Estimates, from a fitted model

Columns: ML-estimated formation enthalpy per atom [eV per atom]; ML-estimated thermal conductivity [W/(m K)]; ML-estimated Young's modulus [GPa]; ML-estimated modulus of compression [GPa]; ML-estimated point of fusion [K]
Mn2W3O8 (C2/c): -2.04 6.0 170 156 1700
Ag3P (P63cm): 0.01 24.1 70 82 970
Ba14Mn19 (R-3c): 0.04 1.42 27.6 20.8 940
YTlSe2O6: -1.75 1.43 43.0 33.1 1000
KHgCl3: -1.40 0.51 22.3 20.9 570
Zn2Cd: -0.01 95 84 56 630
Ag8SiO6 (F-43m): -0.73 1.07 43.3 85 1100
Sb3S4: -0.29 1.20 36.3 25.5 820
Bi2Si2O7: -2.27 2.25 107 72 1300
Ba3Cr2O9 (C2/c): -2.62 2.03 58 58 1500
BaTa8: 0.05 12.6 144 120 2400
Ti2Ge: -0.65 19.0 216 134 2200
Li2CaO2: -2.55 12.0 158 88 1900
Ca3Zn(SeO3)4: -1.91 1.52 64 48.1 1100
SmCo0.92Ru0.08O2.982: -2.60 3.59 209 177 1900
Li5CoO4: -1.90 5.1 127 84 1400
Sm2O2Cu2: -1.97 11.4 110 91 1700
TiGe: -0.68 7.8 196 135 1800
Be13Cu: -0.05 93 269 119 1600
Cs6P8S23: -0.76 1.06 15.3 10.8 710
Pr6Sn2Se7O6: -2.50 1.49 89 73 1700
CaTb2Al2B6O16: -3.22 4.86 219 175 1600
LiSb2O4ClF2: -1.87 2.41 69 44.0 970
Pd5Au: -0.04 65 137 188 1600
Sc3Ti2: -0.08 9.5 82 69 1500
RbInSe3O8: -1.31 1.53 41.4 26.6 950
MoBr4: -0.68 1.77 21.6 14.4 590
Lu3In4: -0.53 13.8 82 69 1400
Ga2GeSe5: -0.63 1.93 55 37.9 1100
Co2SiIr: -0.38 16.7 237 274 1500
SnCl4: -1.07 1.25 11.8 8.1 290
LaRh: -0.71 32.6 57 79 1500